According to ML-r2SCAN meta-GGA, KLaHfO4 in P21/c has a polaron binding energy E_pol (electron) of 198 meV.

According to ML-r2SCAN meta-GGA, YSc3(BO3)4 in P-1 has a polaron binding energy E_pol (electron) of 322 meV.

According to ML-r2SCAN meta-GGA, CsYMgWO6 in P-1 has a polaron binding energy E_pol (electron) of 319 meV.

At the ML-r2SCAN meta-GGA level, SrCa3V8O24 in C2/c shows a polaron binding energy E_pol (electron) of 361 meV.